Estimates, from a fitted model

For each compound: ML-estimated Young's modulus [GPa]; ML-estimated bulk modulus [GPa]; ML-estimated thermal conductivity [W/(m K)]; ML-estimated enthalpy of formation from the elements [eV/atom]; ML-estimated hardness [GPa]
BaInGaS4 (P4/nbm, tetragonal), 49, 35, 1.32, -1.37, 2.35
FeCoN, 220, 190, 11.3, -0.13, 7.9
Ce2Cr2C3, 170, 140, 5.3, -0.43, 9.6
In2Ti2O7, 230, 210, 2.46, -2.65, 10.8
LaNi4Sm, 100, 100, 16.7, -0.39, 4.22
HfNS4Zr4, 200, 140, 16.6, -1.79, 7.2
Pd0.48Co0.52, 190, 190, 98, -0.03, 1.75
V3.6Ga0.4 (Im-3m), 160, 160, 12.4, -0.13, 5.7
Tm1.96Y0.04Ni0.93Si2.93, 170, 110, 13.5, -0.83, 6.8
Fe0.77Ni0.23, 160, 130, 64, -0.01, 2.04
CuScSiSe4, 63, 52, 1.37, -0.99, 3.21
ZrIr5, 420, 300, 31.9, -0.45, 5.6
Zn3Bi2, 40, 46, 1.81, -0.02, 1.02
LiBi2FO3, 62, 46, 1.13, -1.74, 2.77
CaFe2Sn10, 90, 65, 7.4, -0.16, 2.73
ZrSi2Co3, 310, 200, 20.5, -0.70, 15.0